Surrogate-model predictions for possibly hypothetical materials (not simulated directly)

Ga5Si (C2/m) by ML-DFT (r2SCAN) → formation energy with spin-orbit coupling 0.11 eV/atom
Fe8Co2Zn (C2/m) by ML-DFT (r2SCAN) → formation energy with spin-orbit coupling -0.06 eV/atom
Cs2CeEuSbBr10 (P31m) by ML-r2SCAN+rVV10 → formation energy with spin-orbit coupling -1.77 eV/atom
Mg2EuSbO6 (P21/m) by ML-r2SCAN+U → formation energy with spin-orbit coupling -2.61 eV/atom
Mg2RuO2(AsO4) (Cmcm) by ML-DFT (r2SCAN) → formation energy with spin-orbit coupling -1.93 eV/atom
Sr9Te2MoO18 (R-3) by ML-DFT (r2SCAN) → formation energy with spin-orbit coupling -2.55 eV/atom
La8Zr8Te21As3 (Pmmm) by ML-r2SCAN+rVV10 → formation energy with spin-orbit coupling -1.46 eV/atom
Zr6In5Ga (Immm) by ML-DFT (r2SCAN) → formation energy with spin-orbit coupling -0.45 eV/atom
PbZn12Si5O24 (P1) by ML-DFT (r2SCAN) → formation energy with spin-orbit coupling -2.10 eV/atom
Ag3Ir3O11 (Pn-3) by ML-DFT (r2SCAN) → formation energy with spin-orbit coupling -0.52 eV/atom
Ra2NBr (R-3m) by ML-r2SCAN+rVV10 → formation energy with spin-orbit coupling -1.34 eV/atom
MgGa2Te4 (I-4) by ML-r2SCAN+rVV10 → formation energy with spin-orbit coupling -0.56 eV/atom
Ca3RhN3 (P63/m) by ML-DFT (r2SCAN) → formation energy with spin-orbit coupling -0.77 eV/atom
NiIrPtGa (F-43m) by ML-DFT (r2SCAN) → formation energy with spin-orbit coupling -0.27 eV/atom
MnAsSe2Cl (C2/m) by ML-r2SCAN+rVV10 → formation energy with spin-orbit coupling -0.77 eV/atom
Hf2VAl3 (P63/mmc) by ML-DFT (r2SCAN) → formation energy with spin-orbit coupling -0.47 eV/atom